orthorhombic SrEuMgSb$_{2}$ in #36 | ML-hybrid DFT (HSE06) | predicted energy gap: 0.67 eV
Ti–Te glass (19 at.% Ti and 81 at.% Te) | ML-DFT (r2SCAN) (remark: a learned potential made the glass) | DC dielectric constant: 31.3
orthorhombic Ag$_{3}$Ge$_{4}$O$_{12}$ in #65 | ML-r2SCAN+U | shear modulus: 87 GPa
monoclinic Pm$_{2}$Ti$_{2}$O$_{7}$ in #4, vacant Ti site (VTi) | ML-DFT (r2SCAN) (remark: further charges may be stable; 4f levels left out) | (+/0) thermodynamic transition level above the valence band edge: 1.22 eV